Output of a DFT surrogate for real and hypothetical materials (not calculations).

| Crystal | Space group | Functional | Enthalpy of formation [eV per atom] |
|---|---|---|---|
| Mg8Rh | I4/mmm, tetragonal | ML-r2SCAN meta-GGA | -0.10 |
| Sr3CdB8S16 | P2, monoclinic | ML-r2SCAN meta-GGA | -0.94 |